According to ML-r2SCAN+rVV10, Nb3TeCl7 (P3m1) (remark: without LO-TO splitting) has a highest Γ-point phonon frequency of 394 cm⁻¹. At the ML-r2SCAN meta-GGA level, ZnSb2O6 (P42/mnm) (remark: without LO-TO splitting) shows a highest Γ-point phonon frequency of 793 cm⁻¹. According to ML-r2SCANh, Ti2In2Se7 (C2/m) (remark: without LO-TO splitting) has a highest Γ-point phonon frequency of 335 cm⁻¹. According to ML-r2SCAN meta-GGA, Re2Sm2O7 (Fd-3m) (remark: without LO-TO splitting) has a highest Γ-point phonon frequency of 752 cm⁻¹. According to ML-r2SCAN meta-GGA, CuPd2F6 (P-1) (remark: without LO-TO splitting) has a highest Γ-point phonon frequency of 526 cm⁻¹. According to ML-r2SCAN meta-GGA, ReFe12Ca2As9S (Pnma) (remark: without LO-TO splitting) has a highest Γ-point phonon frequency of 341 cm⁻¹. According to ML-r2SCAN+U, PbSn(AsO3)2 (R-3) (remark: without LO-TO splitting) has a highest Γ-point phonon frequency of 770 cm⁻¹. At the ML-r2SCAN meta-GGA level, MgFe2Bi3O10 (P63/m) (remark: without LO-TO splitting) shows a highest Γ-point phonon frequency of 624 cm⁻¹. According to ML-r2SCAN+U, WNiSiO6 (Cc) (remark: without LO-TO splitting) has a highest Γ-point phonon frequency of 975 cm⁻¹. At the ML-r2SCAN meta-GGA level, Mg5Zn2SiAg2Hg2S12 (P-1) (remark: without LO-TO splitting) shows a highest Γ-point phonon frequency of 478 cm⁻¹. At the ML-r2SCAN meta-GGA level, Ga9SiN10 (Fm-3m) (remark: without LO-TO splitting) shows a highest Γ-point phonon frequency of 659 cm⁻¹. According to ML-r2SCAN meta-GGA, Ti2ZrS6 (P-31m) (remark: without LO-TO splitting) has a highest Γ-point phonon frequency of 356 cm⁻¹. According to ML-r2SCAN meta-GGA, Cu5K5As3P2O20 (P-1) (remark: without LO-TO splitting) has a highest Γ-point phonon frequency of 1081 cm⁻¹. At the ML-r2SCANh level, V6BaO16 (Cm) (remark: without LO-TO splitting) shows a highest Γ-point phonon frequency of 1071 cm⁻¹. At the ML-r2SCAN+U level, Co2(AsO4)Br (P21/m) (remark: without LO-TO splitting) shows a highest Γ-point phonon frequency of 910 cm⁻¹. According to ML-r2SCAN+U, PuRb2O2F4 (C2/m) (remark: without LO-TO splitting) has a highest Γ-point phonon frequency of 1047 cm⁻¹. According to ML-r2SCAN+rVV10, In2BaTe2Se2 (Cccm) (remark: without LO-TO splitting) has a highest Γ-point phonon frequency of 225 cm⁻¹. According to ML-r2SCAN meta-GGA, NbK2CsO4 (I-42m) (remark: without LO-TO splitting) has a highest Γ-point phonon frequency of 785 cm⁻¹. According to ML-r2SCAN meta-GGA, Pd2SrO3 (I4_1/amd) (remark: without LO-TO splitting) has a highest Γ-point phonon frequency of 627 cm⁻¹. According to ML-r2SCAN meta-GGA, PtCr3 (P-6m2) (remark: without LO-TO splitting) has a highest Γ-point phonon frequency of 267 cm⁻¹. According to ML-r2SCAN meta-GGA, GaInO3 (C2/m) (remark: without LO-TO splitting) has a highest Γ-point phonon frequency of 711 cm⁻¹. At the ML-r2SCAN meta-GGA level, Mg2CaN2 (P-3m1) (remark: without LO-TO splitting) shows a highest Γ-point phonon frequency of 524 cm⁻¹. According to ML-r2SCAN+rVV10, C16H14InN6S4 (P-1) (remark: without LO-TO splitting) has a highest Γ-point phonon frequency of 3339 cm⁻¹. At the ML-r2SCAN+U level, Ba3Ni2O5 (P2221) (remark: without LO-TO splitting) shows a highest Γ-point phonon frequency of 633 cm⁻¹.